Sc2Mo3O12 [Pbcn] was studied in ML-r2SCANh, where its electronic part of the relative permittivity (ε_el) equals 3.07.
Within ML-r2SCAN+U and HSE06, Ba2Co(TeO3)2Cl2 [P21/c] is found to have an electronic part of the relative permittivity (ε_el) of 3.53.